Estimated by a model fitted to DFT

Crystal; Functional; Remark; Work of separation [J/m²]
Mo₃B₂(110) (P4/mbm) on Ta(100) (Im-3m); surrogate r²SCAN+rVV10; -; 5.86
Sc(0001)/CaTiO₃(001) interface; surrogate r²SCAN+rVV10; this method failed a lab check: a work of adhesion's change between two substrates; 2.63
Hf(10-11) (P6₃/mmc) on TlBiS₂(01-12) (R-3m); surrogate r²SCAN+rVV10; this method failed a lab check: work of separation; 2.52
NiB(110) (Cmcm) on Y₆WO₁₂(10-11) (R-3); surrogate r²SCAN+rVV10; this method failed a lab check: work of separation; 1.47
LiZn(100) (Fd-3m) on CrO₂(100) (P4₂/mnm); surrogate r²SCAN+rVV10; -; 2.34
Ag₂F(01-11) (P-3m1) on HfIr₃(100) (Pm-3m); surrogate r²SCAN+rVV10; -; 3.23
K₂UO₄(001) (I4/mmm) on Li₂Se(110) (Fm-3m); surrogate r²SCAN+rVV10; -; 0.44
Cmcm HfSi2(021) on F-43m AlAs(110); surrogate r²SCAN+rVV10; this method failed a lab check: work of separation; 1.21
Fm-3m LaSe(100) on Pnma PtGe(011); surrogate r²SCAN+rVV10; -; 1.87
SrCu₂O₂(100) (I4₁/amd) on SrO(100) (Fm-3m); surrogate r²SCAN+rVV10; -; 1.41
Sn(100) (I4₁/amd) on K₂MgH₄(001) (I4/mmm); surrogate r²SCAN+rVV10; this method failed a lab check: work of separation; 0.37
Ti₆Ge₅(010) (Ibam) on TaRu(101) (P4/mmm); surrogate r²SCAN+rVV10; -; 3.65
CoSi₂(110) (Fm-3m) on MoO₂(100) (P4₂/mnm); surrogate r²SCAN+rVV10; -; 1.94
LiTl(110) (Pm-3m) on Pb₃O₄(100) (Pbam); surrogate r²SCAN+rVV10; this method failed a lab check: work of separation; 1.79
ZnCr₂O₄(100) (Fd-3m) on CuI(100) (F-43m); surrogate r²SCAN+rVV10; -; 0.95
I-43d Y2C3(100) on Cmcm LaRh(010); surrogate r²SCAN+rVV10; -; 1.41
I41md TaP(101) on P63/mmc Nd(0001); surrogate r²SCAN+rVV10; -; 3.33
MoP₂(010) (Cmc2₁) on W₂C(111) (Pbcn); surrogate r²SCAN+rVV10; -; 3.45
NbGa₃(001) (I4/mmm) on C(100) (Fd-3m); surrogate r²SCAN+rVV10; this method failed a lab check: work of separation; 4.91
Al(111)/Hf-ended SrHfO₃(010) interface; surrogate r²SCAN+rVV10; this method failed a lab check: a work of adhesion's change between two substrates; 1.2
YP(100) (Fm-3m) on KrF₂(101) (I4/mmm); surrogate r²SCAN+rVV10; this method failed a lab check: work of separation; 4.4
P63/mmc La(0001) on F-43m ZnS(111)A; surrogate r²SCAN+rVV10; this method failed a lab check: work of separation; 1.67
Bi(0001) (R-3m) on Ca₂AsI(0001) (R-3m); surrogate r²SCAN+rVV10; this method failed a lab check: work of separation; 0.23
Pnma BaCl2(001) on Fm-3m K2O(111); surrogate r²SCAN+rVV10; -; 0.82
Lu₂O₃(100) (Ia-3) on Ca₄Bi₂O(001) (I4/mmm); surrogate r²SCAN+rVV10; -; 1.42
SrAg₅(10-10) (P6/mmm) on Ni₂In₃(0001) (P-3m1); surrogate r²SCAN+rVV10; -; 1.89
BaNb₇O₉(001) (P4/mmm) on LaMg₂(110) (Fd-3m); surrogate r²SCAN+rVV10; -; 1.89
Au(100) (Fm-3m) on Ni₃Se₂(10-11) (R32); surrogate r²SCAN+rVV10; -; 1.54
Au(111) (Fm-3m) on HoTl(110) (Pm-3m); surrogate r²SCAN+rVV10; -; 2.53
BaMoO₃(100) (Pm-3m) on LaZn(110) (Pm-3m); surrogate r²SCAN+rVV10; -; 2.98
Pd(111)/MgGa₂O₄(001) interface; surrogate r²SCAN+rVV10; this method failed a lab check: a work of adhesion's change between two substrates; 1.15
TiSe(10-10) (P6₃/mmc) on In(001) (I4/mmm); surrogate r²SCAN+rVV10; -; 0.92